Rough figures, taken from calculations and perturbed at random

| formula | space group | system | theory | result |
|---|---|---|---|---|
| ferroelectric orthorhombic HfO2 | - | defect pair of H at an interstitial site and an Al atom occupying a Hf lattice site | approximate HSE06 | complex binding energy (energy released on pairing) for neutral pair from neutral constituents 5.06 eV |
| hexagonal La2O3 | P-3m1 | defect pair of an Y atom occupying a La lattice site and an Al atom occupying a La lattice site | approximate HSE06 | complex binding energy (energy released on pairing) for Al_La^{×} + Y_La^{×} → (Al_La-Y_La)^{×} -0.19 eV |